Estimates, from a fitted model

# ML-estimated band gap [eV]; ML-estimated volume per atom [Å³]; ML-estimated melting point [K]; ML-estimated Debye temperature [K]
Mn4I3N2 = 2.3, 22, 1126, 194
Cu3NbS3.93Se0.07 = 2.6, 20, 1416, 289
Ca2B5H6.65Tl0.35O13 = 5.9, 9.1, 898, 479
KInS0.66O1.34 = 3.0, 19.9, 1342, 285
ScErO3 = 5.9, 12.2, 2398, 512
In1.6Al0.4S3 = 2.4, 23, 1273, 257
Ba1.9Sr0.1TmReO6 = 1.0, 14.4, 2269, 398
Cd4TeSe3 = 1.5, 29, 1429, 175